Throughout this document, values are a machine-learned model's estimates of what the named functional would produce, not calculations or measurements. Some random noise has been added.

Based on ML-HSE, the binding energy (positive if they attract) (between neutral defects) for Hf at an interstitial site neighboring a vanadium substitutional on Si in zinc-blende Si0.5Ge0.5 (an ordered alloy) is estimated at 1.5 eV.
The complex binding energy (neutral pair from neutral constituents, positive = bound) that ML-HSE assigns to a copper–hydrogen defect pair (Cuᵢ–Hᵢ) in zincblende Si₀.₅Ge₀.₅ (F4̄3m, cubic, ordered alloy) is about 1.1 eV.
For a system consisting of diamond cubic Si (Fd-3m) containing an interstitial Li atom attached to a complex of one vacancy and two Bi on adjoining lattice sites (remark: all defects neutral), the ML-HSE interstitial-to-cluster binding energy is about 1.7 eV.
The value we adopt for the ML-r²SCAN segregation energy (energy change on moving the dopant from inside the semiconductor to its most stable interface site) of one Sb atom in place of a host Si atom placed at the Lu5Si3-on-Si(001) interface (remark: an idealized interface) is about -0.9 eV.
If you need the relaxed work of adhesion for Au(111) on Ni2Si(210) (Co2Si type) with 0.25 ML of Cl where the two meet (remark: not checked against measurements), ML-r²SCAN gives about 1.0 J m⁻².
The ML-HSE number for the binding energy of the added interstitial of a single Zn interstitial bound to a single CV defect in diamond-cubic Ge (remark: all defects neutral) is about 5.24 eV.
Estimated E_b for neutral defects (energy cost of separating the pair) for a Ga-for-Si substitution neighboring F at an interstitial site in zinc-blende SiGe (F-43m, long-range-ordered alloy) (ML-HSE): about 1.0 eV.
The work of separation for Sn(100) deposited over 9.2 atoms of F per square nanometre on TaC(001) (rock salt type) (remark: not checked against measurements), according to ML-r²SCAN, is 0.4 J m⁻².
According to ML-HSE, the binding energy E_b (neutral pair from neutral constituents, positive if bound) for F on N's site next to interstitial W in BN (F-43m) equals 2.7 eV.
Note on the CaGe (CrB type)/Si(001) interface with an interstitial Hf atom (remark: an idealized interface): best-site segregation energy (interface minus semiconductor interior) with ML-r²SCAN is -1.2 eV.
In the ML-r²SCAN description of a single Au interstitial at the junction of NiSi and SiGe(110) (remark: an idealized interface), the segregation energy (best interface site versus semiconductor bulk, negative values favour pile-up) is -2.4 eV.
Going by ML-r2SCAN+rVV10, the relaxed separation work (lower of the values for leaving the impurity on the film or on the substrate) for Pt(111) deposited over F impurities at 2.2e14 cm⁻² on CeO2(111) (fluorite type) (remark: this method failed a lab check: a work of adhesion's change between two substrates) should be 1.32 J m⁻².
For the best-site segregation energy (interface minus semiconductor interior) of C at a site normally held by Ge at the junction of LaSi2 and Ge(001) (remark: an idealized interface), ML-r²SCAN yields -1.35 eV.
This section concerns Os(0001) on ReB2(11-20) (rhenium diboride type) with a sheet density of 1.3e15 Cl atoms per cm² where the two meet (remark: this method has passed no lab check, and failed one on pairs that react), whose work of separation (relaxed separated slabs minus the joined interface, per unit area, with the impurity on its preferred side) in ML-r2SCAN+rVV10 is about 2.5 J m⁻².
For the pairing energy (isolated defects minus complex) for neutral pair from neutral constituents for the (V_Si–Sᵢ) defect complex in zinc-blende SiGe (alloy with ordered site occupancy), the ML-HSE value is 3.3 eV.
Result for an interface between NiP and Si(110) containing a single Pt interstitial (remark: an idealized interface), ML-r²SCAN level, energy of segregation (dopant at the optimal interface site minus dopant in the semiconductor): -2.4 eV.
